ML-r2SCAN+U predicts that the (010) surface of Mn4SeO2F9 in P-1 has an ionization potential (IP) of 6.20 eV.
ML-r²SCAN predicts that a (010)-oriented AgMgAlSe₃ surface in Cm has an ionization potential (IP) of 5.87 eV.
ML-r²SCAN predicts that the (011) surface of Sr2V2O7 in P-1 has an ionization potential (IP) of 6.68 eV.
ML-r2SCAN+rVV10 predicts that a (100)-oriented MgGeTeO₆ surface in P4₂nm has an ionization potential (IP) of 8.30 eV.
ML-r²SCAN gives a (112̄0)-oriented AlVO₄ surface in R3 an ionization potential (IP) of 8.12 eV.
ML-r²SCAN gives the (001) surface of Mg14Ta3Zn2Cu9O28 in P21 an ionization potential (IP) of 4.29 eV.
ML-r²SCAN predicts that a (102)-oriented CaSm₂CoS₅ surface in I4/mcm (remark: 4f levels left out) has an ionization potential (IP) of 5.19 eV.
ML-r²SCAN predicts that a (102̄)-oriented GdMoO₄F surface in P2₁/c has an ionization potential (IP) of 8.01 eV.
ML-r²SCAN predicts that a (512̄)-oriented RbAs₄Se₇ surface in C2/m has an ionization potential (IP) of 4.87 eV.
ML-r2SCAN+rVV10 predicts that a (001)-oriented C₁₀H₁₅NO surface in P2₁ has an ionization potential (IP) of 4.99 eV.
ML-r2SCAN+rVV10 predicts that the (11-1) surface of ZnC6O8N2·2H2O in C2/c has an ionization potential (IP) of 6.96 eV.
ML-r2SCAN+rVV10 predicts that a (111)-oriented ZrSiO₄ surface in P2/c has an ionization potential (IP) of 7.48 eV.
ML-r²SCAN gives a (101̄)-oriented CsNaBi₂Pb₄O₁₂ surface in P2/c an ionization potential (IP) of 5.47 eV.
ML-r2SCAN+rVV10 gives the (112) surface of Ag2Zn7S8 in I-4m2 an ionization potential (IP) of 6.01 eV.
ML-r²SCAN predicts that a (110)-oriented ZnSi₂O₅ surface in Cmcm has an ionization potential (IP) of 7.15 eV.
ML-r2SCAN+rVV10 gives a (111̄)-oriented Cs₃B₃Te₂Se₄ surface in C2/c an ionization potential (IP) of 4.43 eV.
ML-r²SCAN gives a (101)-oriented VBrF₄ surface in P2₁/c an ionization potential (IP) of 8.47 eV.
ML-r2SCAN+rVV10 gives a (0001)-oriented BaCa₂P₂ surface in P3̄m1 an ionization potential (IP) of 3.14 eV.
ML-r²SCAN gives a (100)-oriented CsAgBr₄O₁₂ surface in P1̄ an ionization potential (IP) of 7.18 eV.
ML-r2SCAN+rVV10 predicts that a (011̄)-oriented Rb₄HgP₂S₈ surface in P1̄ has an ionization potential (IP) of 4.69 eV.
ML-r²SCAN gives a (010)-oriented GaSi₂As surface in Pmn2₁ an ionization potential (IP) of 4.80 eV.
ML-r2SCAN+rVV10 gives a (112)-oriented Mg₂ZnSeTe₂ surface in Cmc2₁ an ionization potential (IP) of 6.04 eV.
ML-r²SCAN predicts that the (100) surface of Sc2Mo3O12 in Pbcn has an ionization potential (IP) of 8.37 eV.
ML-r²SCAN predicts that a (021)-oriented C₄H₆HgN₈S₂ surface in P2₁/c has an ionization potential (IP) of 6.21 eV.
ML-r2SCAN+rVV10 predicts that a (010)-oriented ordered In₀.₂₅Al₀.₇₅Sb surface in Pmn2₁ has an ionization potential (IP) of 4.94 eV.
ML-r2SCAN+rVV10 gives the (112) surface of K2PtSe2 in Immm an ionization potential (IP) of 3.92 eV.
ML-r2SCAN+rVV10 predicts that a (001)-oriented Bi₂O₃ surface in P4̄2₁c has an ionization potential (IP) of 5.31 eV.
ML-r²SCAN gives the (100) surface of AgCoZnSiS4 in Pna21 an ionization potential (IP) of 5.74 eV.
ML-r2SCAN+U+rVV10 predicts that a (100)-oriented Na₂Li₃In₅O₁₀ surface in P2₁/m has an ionization potential (IP) of 5.43 eV.
ML-r²SCAN predicts that the (110) surface of GaO(OH) in Pmn21 has an ionization potential (IP) of 6.72 eV.
ML-r²SCAN gives a (001)-oriented Rb₈InAl₆TcF₃₂ surface in P1̄ an ionization potential (IP) of 3.67 eV.
ML-r²SCAN predicts that a (201̄)-oriented BaLa₂F₈ surface in C2/m has an ionization potential (IP) of 8.64 eV.